Estimated by a model fitted to DFT

monoclinic HfO2, nearest-neighbour configuration of Sn on the Hf sublattice and interstitial H | ML-predicted HSE06 (remark: shallow levels aren't counted) | -1/-3 level below the conduction band minimum 0.88 eV
SiGe, ordered as zinc blende (the real alloy is random), substitutional Na on the Si site and the O interstitial side by side | ML-HSE06 | binding energy (positive if they attract) (Na_Si(0) + O_i(0) → Na_Si–O_i(0)) 0.77 eV
ZrO2 (space group P42/nmc), migration of interstitial Ta, tetragonal, charge +4 | surrogate r2SCAN | migration barrier 2.51 eV
Hf0.5Zr0.5O2 in hafnia's polar orthorhombic form, with Hf and Zr in alternate (001) planes, Ag_Hf-Si_O pair | estimated HSE06 | charge-conserving binding energy for Ag_Hf(-3) + Si_O(-2) → Ag_Hf–Si_O(-5) -0.28 eV